## YMnAl4Ge2 (R-3m, #166), neutral Mn monovacancy (VMn), Mn-rich
ML-r2SCAN results
defect formation energy: 1.70 eV

## B<sub>6</sub>Mn<sub>20</sub>Sc<sub>3</sub> (Fm-3m), neutral V<sub>Mn</sub> defect, manganese-rich environment
ML-r2SCAN results
defect formation energy: 1.24 eV